Rough figures, taken from calculations and perturbed at random

Task: estimate the approximate HSE06 hybrid DFT result for the Al-F pair (Al_Hf–F_O) in baddeleyite-type HfO2.
Answer: binding energy (positive if they attract) (Fermi level at mid-gap) 0.57 eV

Task: estimate the approximate HSE06 hybrid DFT result for the Mg-Ti pair (Mg_Si–Ti_Si) in 4H-SiC [P63mc].
Answer: binding energy (positive if they attract) (between neutral defects) 0.01 eV

Q: What does approximate HSE06 hybrid DFT give for the Ge-O pair (Ge_Al–O_i) in alpha-Al2O3?
A: The binding energy (positive if they attract) (Ge_Al(+1) + O_i(-2) → Ge_Al–O_i(-1)) is 1.16 eV.

Q: What does approximate HSE06 hybrid DFT give for the Zn-C pair (Zn_Si–C_i) in Si (remark: Zn_Si–C_i(0) can rearrange into a lower defect; Zn_Si–C_i(0) has rearranged away from the named sites; the host may rearrange around Zn_Si–C_i(0); Zn_Si–C_i can rearrange into a lower defect)?
A: The binding energy (positive if they attract) (Zn_Si(-1) + C_i(+1) → Zn_Si–C_i(0)) is 2.08 eV.

Task: estimate the approximate HSE06 hybrid DFT result for Al on Ge's site next to Sn on Ge's site in diamond-cubic Ge [Fd-3m].
Answer: binding energy (positive if they attract) (Fermi level at mid-gap) -0.23 eV

Task: estimate the approximate HSE06 hybrid DFT result for the As-Fe pair (As_N–Fe_Ga) in GaN.
Answer: binding energy (positive if they attract) (between neutral defects) 0.33 eV

Q: What does approximate HSE06 hybrid DFT give for the O-O pair (O_As–O_As) in AlAs (remark: the host may rearrange around O_As–O_As(0))?
A: The binding energy (positive if they attract) (Fermi level at mid-gap) is 1.12 eV.

Task: estimate the approximate HSE06 hybrid DFT result for Ge on Zr's site next to N on O's site in monoclinic ZrO2 [P21/c].
Answer: binding energy (positive if they attract) (between neutral defects) 0.61 eV

Task: estimate the approximate HSE06 hybrid DFT result for B on Be's site next to a vacancy of O in wurtzite BeO [P63mc] (remark: B_Be–v_O(-3) can rearrange into a lower defect; B_Be–v_O can rearrange into a lower defect).
Answer: binding energy (positive if they attract) (B_Be(-3) + v_O(0) → B_Be–v_O(-3)) 2.33 eV

Q: What does approximate HSE06 hybrid DFT give for the Na-H pair (Na_Zn–H_i) in ZnO (remark: a level of Na_Zn may be missing)?
A: The binding energy (positive if they attract) (Fermi level at mid-gap) is 1.21 eV.

Task: estimate the approximate HSE06 hybrid DFT result for the C-vacancy pair (C_Si–V_N) in β-Si3N4 (remark: C_Si–v_N can rearrange into a lower defect).
Answer: binding energy (positive if they attract) (C_Si(0) + v_N(+3) → C_Si–v_N(+3)) 3.5 eV

Q: What does approximate HSE06 hybrid DFT give for the Na-Sc pair (Na_Sr–Sc_Ti) in tetragonal SrTiO3 (remark: sensitive to the host's soft mode; the perfect host can distort, which the reference lacks)?
A: The binding energy (positive if they attract) (Fermi level at mid-gap) is -0.35 eV.

Task: estimate the approximate HSE06 hybrid DFT result for the vacancy-H pair (V_O–H_i) in cubic Y2O3 [Ia-3].
Answer: binding energy (positive if they attract) (Fermi level at the conduction band's bottom) -0.19 eV

Q: What does approximate HSE06 hybrid DFT give for the Sc-Y pair (Sc_Al–Y_Al) in AlN?
A: The binding energy (positive if they attract) (Sc_Al(0) + Y_Al(0) + e⁻ → Sc_Al–Y_Al(-1)) is 0.27 eV.

Q: What does approximate HSE06 hybrid DFT give for the P-P pair (P_Si–P_Si) in alpha-quartz SiO2 [P3221]?
A: The binding energy (positive if they attract) (P_Si(+1) + P_Si(+1) → P_Si–P_Si(+2)) is -1.34 eV.

Task: estimate the approximate HSE06 hybrid DFT result for the Zn-vacancy pair (Zn_Ga–V_P) in GaP (remark: v_P can rearrange into a lower defect).
Answer: binding energy (positive if they attract) (Zn_Ga(-1) + v_P(+1) → Zn_Ga–v_P(0)) 0.35 eV

Task: estimate the approximate HSE06 hybrid DFT result for the Al-W pair (Al_In–W_In) in bixbyite In2O3 [Ia-3].
Answer: binding energy (positive if they attract) (Al_In(0) + W_In(+3) → Al_In–W_In(+3)) 0.04 eV

Task: estimate the approximate HSE06 hybrid DFT result for Na on Ca's site next to a vacancy of Ca in CaF2 [Fm-3m] (remark: the host may rearrange around Na_Ca–v_Ca(0); the host may rearrange around v_Ca(0)).
Answer: binding energy (positive if they attract) (Na_Ca(0) + v_Ca(0) → Na_Ca–v_Ca(0)) 1.11 eV